Predictions of a model fitted to DFT for materials that may not exist (not first-principles results)

compound	method	remark	density [g/cc]
amorphous Si0.55Sr0.35P0.1O1.7	ML-r2SCAN+rVV10	a learned potential made the glass	3.2
amorphous As0.56Se0.24Ge0.2	ML-r2SCAN+rVV10	a learned potential made the glass	4.7
amorphous Sn0.48Ga0.24Mg0.23Zn0.05O1.6	ML-r2SCAN+rVV10	a learned potential made the glass	5.7
amorphous S0.68Si0.32	ML-r2SCAN+rVV10	a learned potential made the glass	2.0
amorphous Sn23Te77	ML-r2SCAN+rVV10	a learned potential made the glass	6.0
amorphous N76Si24 oxide	ML-r2SCAN+rVV10	a learned potential made the glass	3.1
amorphous Zr0.53Ta0.24Al0.23O2	ML-r2SCAN+rVV10	a learned potential made the glass	5.8
amorphous Ta0.53Ti0.26Al0.13Ba0.08O2.12	ML-r2SCAN+rVV10	a learned potential made the glass	6.2
amorphous Se0.77Si0.19In0.04	ML-r2SCAN+rVV10	a learned potential made the glass	3.8
amorphous Se0.58Ge0.19Si0.12Te0.11	ML-r2SCAN+rVV10	a learned potential made the glass	4.0
amorphous silicon aluminum lanthanum oxynitride (Si0.41Al0.3La0.29O1.097N0.406)	ML-r2SCAN+rVV10	a learned potential made the glass	4.1
amorphous Fe0.68B0.17P0.1Ta0.05	ML-r²SCAN	a learned potential made the glass	7.9
amorphous Co0.51B0.23Mo0.17Al0.09	ML-r²SCAN	a learned potential made the glass	8.0
amorphous silicon tantalum oxynitride (Si0.54Ta0.46O2.004N0.151)	ML-r2SCAN+rVV10	a learned potential made the glass	4.9
amorphous Ta0.67Mg0.22Al0.11O2.06	ML-r2SCAN+rVV10	a learned potential made the glass	6.8
amorphous Ca65Bi21Fe14	ML-r²SCAN	a learned potential made the glass	3.4
amorphous Ta0.71W0.25La0.04O2.58	ML-r2SCAN+rVV10	a learned potential made the glass	6.8
amorphous Sr0.38Ta0.33Hf0.15Zr0.14O1.78	ML-r2SCAN+rVV10	a learned potential made the glass	6.5
amorphous S0.37Si0.26Ge0.26As0.11	ML-r2SCAN+rVV10	a learned potential made the glass	3.1
amorphous Si0.42Ge0.31Se0.27	ML-r2SCAN+rVV10	a learned potential made the glass	4.0
amorphous Ge0.53Zn0.27Hf0.11W0.09O1.82	ML-r2SCAN+rVV10	a learned potential made the glass	5.4
amorphous Zn70W16In14 oxide	ML-r2SCAN+rVV10	a learned potential made the glass	6.2
amorphous B0.48Zn0.32Ba0.2O1.24	ML-r2SCAN+rVV10	a learned potential made the glass	4.1
amorphous Si50Ge45Ga5 oxide	ML-r2SCAN+rVV10	a learned potential made the glass	2.9
amorphous Mg0.83Zn0.17Ox	ML-r2SCAN+rVV10	a learned potential made the glass	3.4
amorphous Si0.45Hf0.3Nb0.19Zr0.06O2.09	ML-r2SCAN+rVV10	a learned potential made the glass	4.7
amorphous Se0.6Al0.32In0.08	ML-r2SCAN+rVV10	a learned potential made the glass	4.1
amorphous Ge11Sn8P81	ML-r2SCAN+rVV10	a learned potential made the glass	3.3
amorphous Te0.43Se0.29W0.15Ge0.13	ML-r2SCAN+rVV10	a learned potential made the glass	5.7
amorphous Co0.78Fe0.11B0.06Zr0.05	ML-r²SCAN	a learned potential made the glass	8.4
amorphous Si41Zr31Al28 oxynitride with 24% N	ML-r2SCAN+rVV10	a learned potential made the glass	3.7
amorphous Hf0.79Zr0.17Si0.04Ox	ML-r2SCAN+rVV10	a learned potential made the glass	8.6